Neural-network predictions for possibly hypothetical materials.

Within ML-r2SCAN, the (118) surface of Be2Ir (I41/amd) is found to have a work function of 4.78 eV. a largely disordered BeCd gate electrode on amorphous ZrO2 was studied in ML-r2SCAN (remark: a learned potential made the glass; this method failed a lab check), where its effective gate work function φ_m,eff equals 3.64 eV. Within ML-r2SCAN+rVV10, Ba12AcCd6Cu6Sb15 (Cc, monoclinic) is found to have a K_0 of 43.9 GPa. KCuSi2O4 (P-1) was studied in ML-r2SCAN, where its K_0 equals 38.0 GPa. Within an ML model of the study of a defect (r2SCAN, against HSE06's band edges, with one trapped carrier's self-interaction removed), sodium at an interstitial site (Na_i) in Al2SnS4 (Ama2, orthorhombic) (remark: further charges may be stable) is found to have a ΔE_f of the defect at midgap under optimal growth conditions for its formation of 0.61 eV. Within ML-r2SCAN+rVV10, Y5Zr2Al2VTe8 (Cmce) is found to have a predicted bandgap of 0.00 eV. Within ML-r2SCAN, the (10-10) Sr3Fe3TaTi2O14 surface (P321, trigonal) is found to have an ionization potential of 5.88 eV. KNa2BN2 (I4/mmm, tetragonal) was studied in ML-r2SCAN, where its average electron effective mass equals 0.42 m_e. Al(001)/rock salt-structured HfC(110) was studied in ML-r2SCAN+rVV10 (remark: this method failed a lab check), where its interfacial work of separation equals 3.82 J/m². Within ML-r2SCAN, Y5Fe4 (C2/m, monoclinic) is found to have an ω_p of 1.66 eV. SnO(001) deposited on WSe2(0001) was studied in ML-r2SCAN+rVV10 with HSE06 band edges, where its barrier height for holes going from SnO to WSe2 equals 0.65 eV. Within ML-r2SCAN+rVV10, bilayer HfAlO (remark: this method failed a lab check) is found to have a work of adhesion of 0.415 J/m². Within ML-r2SCAN, amorphous Ti58Si21Ta13Al8 oxide (remark: a learned potential made the glass) is found to have a formation energy per atom of -2.90 eV/atom. Within ML-HSE06 + SOC, the junction between AlxGa1−xAs (x = 0.375) and InxGa1−xAs (x = 0.8125), (110) orientation, at the in-plane lattice constant of Ge (remark: this method failed a lab check) is found to have a barrier height for electrons going from Al0.375Ga0.625As to In0.8125Ga0.1875As of -0.79 eV. Mo(110)/Sr-ended orthorhombic perovskite-structured SrSnO3(010) was studied in ML-r2SCAN+rVV10 with HSE06 band edges, where its electron injection barrier equals -0.13 eV. Ge(SO4)2 (C2/c, monoclinic) was studied in ML-r2SCAN+rVV10, where its average LTC at room temperature excluding isotope scattering, from r2SCAN Boltzmann transport calculations equals 2.77 W/(m·K). Within ML-r2SCAN+U and PBEsol+U, SrCeCu2O4 (C2/m, monoclinic) is found to have a static ε_r of 13.5. Within ML-r2SCAN, a dilute Mo solute in Pt (Fm-3m) is found to have a heat of solution with respect to the pure elemental solute of -1.81 eV. (H3O)K(HSeO4)2 (P2_1/c, monoclinic) was studied in ML-r2SCAN, where its hole effective mass m_h* equals 25.0 m_e. Within ML-HSE06 + SOC, In0.1875Al0.125Ga0.6875As/In0.625Ga0.375As0.0625P0.9375 on GaAs(001) (remark: this method failed a lab check) is found to have a barrier height for electrons going from In0.1875Al0.125Ga0.6875As to In0.625Ga0.375As0.0625P0.9375 of 0.06 eV. Within ML-r2SCAN+rVV10, Cs4Na2SbAs (P-6m2, hexagonal) is found to have a hole effective mass m_h* of 2.50 m_e. Within ML-r2SCAN, Zr5Ge3Si (P6_3/mcm, hexagonal) is found to have a K_0 of 134 GPa. Within ML-HSE06, Si5Sn6Se15 (I4/m, tetragonal) is found to have an enthalpy of formation of -0.43 eV/atom. Mn2P2O7 (P2_1/c, monoclinic) was studied in ML-r2SCAN+U (remark: without LO-TO splitting), where its highest optical phonon frequency at Γ equals 1206 1/cm. Within ML-r2SCAN with HSE06's shift, amorphous Bi71Nb24Al5 oxide (remark: a learned potential made the glass; this method failed a lab check) is found to have a predicted optical band gap E_g from the Tauc plot of 3.48 eV. A dilute Ba dopant in fcc Cu was studied in ML-r2SCAN, where its heat of solution with respect to the pure elemental solute equals 4.31 eV. Ba3Hf2S7 (Cmcm, orthorhombic) was studied in ML-r2SCAN+rVV10, where its modulus of elasticity in shear equals 31.9 GPa. Within ML-r2SCAN+rVV10, BaCaCdAs2 (R3, rhombohedral) is found to have an average LTC at room temperature excluding isotope scattering, from r2SCAN Boltzmann transport calculations of 1.73 W/(m·K). Within ML-r2SCAN, amorphous Zr63Nb37 oxide (remark: a learned potential made the glass) is found to have a zero-frequency dielectric constant of 23.8. Within ML-r2SCAN, a neutral missing zirconium atom (v_Zr) in Zr5ScSn3 (P6_3/mcm, hexagonal) (under zirconium-rich conditions) is found to have a formation enthalpy of 1.56 eV. Pd2CuAg (R-3m, rhombohedral) was studied in ML-r2SCAN, where its K_0 equals 155 GPa. Within an ML model of the study of adsorption in HSE06 (starting from r2SCAN's structures), the (011) surface of TbRh5Si2 (Immm) is found to have an OH adsorption energy (HSE06) of -0.96 eV.